{"formula": "Al3 Ge1 Ni4", "sg": "Im-3m", "xc": "ML-r2SCAN", "bulk elastic modulus [GPa]": 178}
{"formula": "Pt2 Ru1(001) surface", "sg": "Immm", "xc": "an ML model of the study of adsorption in HSE06+D4 (starting from r2SCAN's structures)", "CO adsorption energy (HSE06+D4) [eV]": -1.88}
{"formula": "amorphous P78Nb22", "xc": "ML-r2SCAN", "remark": "a learned potential made the glass; the modulus is about 15% above a fully relaxed glass's", "elastic modulus [GPa]": 88}
{"formula": "tetragonal MgF2(100)/rhombohedral Sr2NI(10-14) heterostructure", "xc": "ML-r2SCAN+rVV10 with HSE06 band edges", "valence band offset ΔE_v (positive if lower in Sr2NI) [eV]": -6.43}